Estimates, from a fitted model

# room-temperature ML-estimated volume per atom for MgB2F8
value = '12.24 Å³/atom'